Rough figures, taken from calculations and perturbed at random.

Approximate HSE06 with spin–orbit coupling puts the ΔEv (GaAs relative to In0.125Al0.5625Ga0.3125As) for GaAs/In0.125Al0.5625Ga0.3125As grown on GaAs(001) at about 0.2 eV.
The approximate HSE06 with spin–orbit coupling result for the ΔEv (InAs0.25Sb0.75 relative to InAs0.4375Sb0.5625) of InAs0.25Sb0.75/InAs0.4375Sb0.5625 on InAs0.25Sb0.75(001) (remark: a layer has next to no gap) is 0.29 eV.
Density functional theory with approximate dielectric-dependent hybrid with spin–orbit coupling puts the ΔEv (BaTiO3 relative to BaSn0.25Ti0.75O3) for BaTiO3/BaSn0.25Ti0.75O3 grown on BaTiO3(001) at 0.28 eV.
The approximate HSE06 with spin–orbit coupling result for the ΔEv (Cd0.25Mg0.75S relative to Cd0.0625Mg0.9375S0.9375Te0.0625) of Cd0.25Mg0.75S/Cd0.0625Mg0.9375S0.9375Te0.0625 on GaAs(001) is about -0.44 eV.
If you need the ΔEv (In0.5Al0.5As0.3125P0.6875 relative to Ge) for In0.5Al0.5As0.3125P0.6875/Ge grown on MgS(110), approximate HSE06 with spin–orbit coupling gives -1.05 eV.
The approximate HSE06 with spin–orbit coupling prediction for the ΔEv (InAs0.25P0.75 relative to In0.375Ga0.625As) of InAs0.25P0.75/In0.375Ga0.625As on InP(001) is about -0.54 eV.
Approximate HSE06 with spin–orbit coupling predicts the ΔEv (In0.375Al0.4375Ga0.1875As relative to In0.125Ga0.875As0.8125Sb0.1875) for In0.375Al0.4375Ga0.1875As/In0.125Ga0.875As0.8125Sb0.1875 grown on InP(001) to be -0.5 eV.
